Approximate values from a learned model for real and hypothetical materials.

Calculations on MgHf4N5 [P42/mnm, no. 136] with ML-DFT-r2SCAN yield a plasma frequency ω_p of 6.28 eV.

With ML-DFT-r2SCAN, we obtain for CaMgRu2Ge2 [Amm2, no. 38] a plasma frequency ω_p of 2.84 eV.

With ML-r2SCAN+rVV10, we obtain for Ca4Cd2Sn8PbS6 [I-4m2, no. 119] a plasma frequency ω_p of 2.84 eV.

Calculations on KNaSe [P4/nmm, no. 129] (at a temperature of 300 K) with ML-r2SCAN+rVV10 yield an isotope-pure lattice thermal conductivity (LTC) of 2.36 W m-1 K-1.

Calculations on the AlWO4 (20-1)/Ba2TiO4 (10-1) interface with ML-r2SCAN+rVV10 (remark: this method failed a lab check) yield a work of separation (WoS) of 1.10 J/m2.

With ML-r2SCAN with HSE06's shift, we obtain for amorphous Hf62Fe25Ti13 oxide (remark: a learned potential made the glass; this method failed a lab check) an estimated E_Tauc of 4.18 eV.

Calculations on a NdTe (100) contact on MgF2 (110) with ML-r2SCAN+rVV10 with HSE06 band edges (remark: this method failed a lab check; 4f levels left out) yield a Schottky barrier height for electrons of 1.56 eV.

Calculations on Cu3InTe4 [P3m1, no. 156] with ML-r2SCAN+rVV10 yield a bulk elastic modulus of 56 GPa.

Calculations on melt-quenched amorphous (Al0.63Bi0.37)2O3 with ML-r2SCAN with HSE06's shift (remark: a learned potential made the glass; this method failed a lab check) yield an estimated E_Tauc of 3.82 eV.

With ML-DFT-r2SCAN, we obtain for the Ti impurity in Rh at T = 450 K a Gibbs energy of GB segregation of -0.17 eV.

With ML-DFT-r2SCAN, we obtain for Zr2Rh on a Si (110) substrate, with Zr segregation an interfacial energy σ of -0.58 J/m2.

Calculations on the CoSn2O5 (130) surface [Cmcm, no. 63] with ML-DFT-r2SCAN yield a surface energy of 0.99 J/m2.